## SnAl2Te [I-42d]
ML-r2SCAN results
ε∞ (r2SCAN): 11.2

## SnZnGe7O16 [P-4b2]
ML-HSE06 results
electronic part of the relative permittivity (εel): 3.43

## SrBeSiO7B2 [R3]
ML-r2SCAN results
electronic part of the relative permittivity (εel): 2.54

## C15H11BrO3S [P-1]
ML-r2SCAN results
ε∞ (r2SCAN): 3.04

## Ga3VO6 [Pbca]
ML-HSE06 results
electronic part of the relative permittivity (εel): 3.89

## AlGaMgS2Se2 [Imm2]
ML-HSE06 results
electronic part of the relative permittivity (εel): 5.23

## LiTlF4 [I41/a]
ML-r²SCAN and HSE06 results
electronic part of the relative permittivity (εel): 2.54

## Hg2KCs4B9H22 [P-3m1]
ML-r2SCAN results
electronic part of the relative permittivity (εel): 2.67

## CsPb2Br5 [I4/mcm]
ML-r²SCAN and r²SCAN+rVV10 results
electronic part of the relative permittivity (εel): 4.51

## CrMgCa2N4 [Pmn2_1]
ML-HSE06 results
electronic part of the relative permittivity (εel): 5.22

## MnLi2F5 [C2/c]
ML-r²SCAN+U and HSE06 results
electronic part of the relative permittivity (εel): 2.19

## GaInSeS2 [R3m]
ML-r2SCAN results
ε∞ (r2SCAN): 6.65

## Np2CuBa3O9 [P6_3/m]
ML-r2SCAN results
ε∞ (r2SCAN): 4.89

## ScAgSeS [R3m]
ML-r2SCAN results
ε∞ (r2SCAN): 8.01

## VLi5O4F [Cc]
ML-HSE06 results
electronic part of the relative permittivity (εel): 2.85

## OsNa2F7 [P-1]
ML-r²SCAN0 results
electronic part of the relative permittivity (εel): 2.06

## LiCoGeS4 [Imma]
ML-r2SCAN results
electronic part of the relative permittivity (εel): 8.9

## CsCO2N5 [C2/c]
ML-r2SCAN results
ε∞ (r2SCAN): 2.52

## AlAuSe2 [Ibam]
ML-r2SCAN results
ε∞ (r2SCAN): 6.67

## In4HgSe5S2 [P-1]
ML-r2SCAN results
ε∞ (r2SCAN): 6.86

## ordered Rb2Te0.5Se0.5 [P2_1/m]
ML-r²SCAN and r²SCAN+rVV10 results
electronic part of the relative permittivity (εel): 3.34

## Fe3B7O14 [Cc]
ML-r²SCAN+U and HSE06 results
electronic part of the relative permittivity (εel): 3.23

## Ga4Ba5Te4S7 [Imm2]
ML-r²SCAN and r²SCAN+rVV10 results
electronic part of the relative permittivity (εel): 5.86

## Ta2Sr3O8 [R-3m]
ML-r²SCANh results
electronic part of the relative permittivity (εel): 3.21